These calculated values have been blurred a little, so none is exact

[approximate HSE06 hybrid DFT] diamond cubic silicon, O interstitial next to a Li interstitial: binding energy (positive if they attract) (between neutral defects) = 0.32 eV
[approximate HSE06 hybrid DFT] alpha-alumina, Li substitutional on Al: transition level below conduction band (-1/-2) = 7.31 eV
[approximate HSE06 hybrid DFT] HfO2 [P21/c], Li migration by the interstitial mechanism, monoclinic, charge +1: migration barrier (within the (1 0 0) plane) = 1.13 eV
[approximate HSE06 hybrid DFT] cubic diamond (carbon), substitutional Sn impurity next to a substitutional S impurity: binding energy (positive if they attract) (Fermi level at the valence band's top) = -1.22 eV
[approximate r2SCAN meta-GGA] cuprite cuprous oxide, migration of the Ag interstitial, charge state +1 (remark: The lowest form's or the saddle's largest moves, in the smaller cell and then in HSE06, add up to over 0.8 Å, so HSE06's value is less sure): migration barrier (in all three dimensions) = 0.02 eV
[approximate HSE06 hybrid DFT] wurtzite aluminum nitride, Mg substitutional on Al next to a Ca substitutional on Al: transition level above valence band (0/-1) = 1.3 eV
[approximate HSE06 hybrid DFT] β-gallium oxide [C2/m, No. 12], Sn substitutional on Ga next to a F substitutional on O: binding energy (positive if they attract) (between neutral defects) = 0.02 eV
[approximate HSE06 hybrid DFT] zircon-type hafnium silicate, migration of the B interstitial, charge state +3: migration barrier (along [0 0 1]) = 0.15 eV
[approximate r2SCAN meta-GGA] α-quartz germanium dioxide, migration of the B interstitial, charge state +1: migration barrier (in all three dimensions) = 2.51 eV
[approximate HSE06 hybrid DFT] 4H-silicon carbide, O interstitial next to a vacant Si site (remark: v_Si–O_i can rearrange into a lower defect; v_Si can rearrange into a lower defect): binding energy (positive if they attract) (v_Si(0) + O_i(+1) → v_Si–O_i(+1)) = 3.72 eV
[approximate HSE06 hybrid DFT] HZO [Pc, No. 7], La substitutional on Zr next to a La substitutional on Hf, alloy with ordered site occupancy: binding energy (positive if they attract) (between neutral defects) = 0.41 eV
[approximate HSE06 hybrid DFT] GaSb [F-43m], Y migration by the vacancy mechanism, zinc-blende, on Ga's site, paired with a vacancy of Ga, charge -3 (remark: The lowest form's or the saddle's largest moves, in the smaller cell and then in HSE06, add up to over 0.8 Å, so HSE06's value is less sure): migration barrier (in all three dimensions) = 2.61 eV
[approximate HSE06 hybrid DFT] c-boron nitride, H interstitial next to a vacant B site: transition level above valence band (0/-1) = 1.71 eV
[approximate HSE06 hybrid DFT] diamond-cubic germanium, substitutional Si impurity next to a substitutional Ga impurity: binding energy (positive if they attract) (Ga_Ge(-1) + Si_Ge(0) → Ga_Ge–Si_Ge(-1)) = 0.07 eV
[approximate HSE06 hybrid DFT] zinc-blende AlAs [F-43m], Si on Al's site next to a vacancy of As (remark: Si_Al–v_As can rearrange into a lower defect): transition level above valence band (0/-1) = 2.21 eV
[approximate HSE06 hybrid DFT] wurtzite gallium nitride [P6₃mc, No. 186], vacant N site next to a S substitutional on N: binding energy (positive if they attract) (S_N(+1) + v_N(-1) → S_N–v_N(0)) = 1.43 eV
[approximate HSE06 hybrid DFT] hexagonal lanthanum oxide, vacant O site next to an Y substitutional on La: binding energy (positive if they attract) (Y_La(0) + v_O(0) → Y_La–v_O(0)) = 0 eV
[approximate r2SCAN meta-GGA] bcc molybdenum, Va(Mo)-mediated Pd(Mo) diffusion: migration barrier (in all three dimensions) = 2.04 eV
[approximate HSE06 hybrid DFT] monoclinic zirconia [P2₁/c, No. 14], Ge substitutional on Zr next to an Al substitutional on Zr (remark: the host may rearrange around Al_Zr–Ge_Zr(+1)): binding energy (positive if they attract) (Al_Zr(0) + Ge_Zr(+1) → Al_Zr–Ge_Zr(+1)) = 0.86 eV
[approximate HSE06 hybrid DFT] cubic indium phosphide [F4̄3m, No. 216], H interstitial next to a Sn substitutional on In: binding energy (positive if they attract) (Sn_In(+1) + H_i(-1) → Sn_In–H_i(0)) = 1.08 eV
[approximate HSE06 hybrid DFT] wurtzite zinc oxide [P6₃mc, No. 186], Li substitutional on Zn next to a F substitutional on O (remark: Li_Zn probably holds its hole too weakly here): binding energy (positive if they attract) (F_O(+1) + Li_Zn(-1) → F_O–Li_Zn(0)) = 0.81 eV
[approximate HSE06 hybrid DFT] zincblende gallium arsenide, N substitutional on As next to a N substitutional on As: binding energy (positive if they attract) (between neutral defects) = -0.35 eV
[approximate HSE06 hybrid DFT] garnet YAG, migration of the Co interstitial, charge state +3, unpaired electrons: 4: migration barrier (in all three dimensions) = 0.83 eV
[approximate HSE06 hybrid DFT] MgO [Fm-3m], N on O's site: transition level above valence band (+1/0) = 1.5 eV
[approximate HSE06 hybrid DFT] zincblende SiGe, F interstitial next to a vacant Ge site, alloy with ordered site occupancy (remark: v_Ge–F_i(+1) can rearrange into a lower defect; v_Ge–F_i can rearrange into a lower defect): transition level above valence band (+1/-1) = -0.16 eV
[approximate HSE06 hybrid DFT] rutile titanium dioxide, Va(O)-mediated C(O) diffusion, charge state 0 (remark: The test that the top is a first-order saddle didn't settle): migration barrier (in all three dimensions) = 1.59 eV
[approximate HSE06 hybrid DFT] bixbyite indium oxide, Si substitutional on In next to a Mo substitutional on In: binding energy (positive if they attract) (Fermi level at the conduction band's bottom) = 0.06 eV
[approximate r2SCAN meta-GGA] α-quartz silica, migration of the Al interstitial, charge state +1: migration barrier (along [0 0 1]) = 1.42 eV
[approximate HSE06 hybrid DFT] molybdenite (molybdenum disulfide) [P6₃/mmc, No. 194], Re substitutional on Mo (remark: the donor level of Re_Mo is probably too deep; at or just beyond a band edge in HSE06): transition level above valence band (0/-1) = 2.12 eV
[approximate HSE06 hybrid DFT] rutile tin dioxide, Nb substitutional on Sn next to an In substitutional on Sn: binding energy (positive if they attract) (In_Sn(0) + Nb_Sn(+1) → In_Sn–Nb_Sn(+1)) = 0.14 eV
[approximate HSE06 hybrid DFT] sinoite (disilicon dinitride oxide), vacant O site next to a C substitutional on N (remark: at or just beyond a band edge in HSE06): transition level below conduction band (-2/-3) = -0.16 eV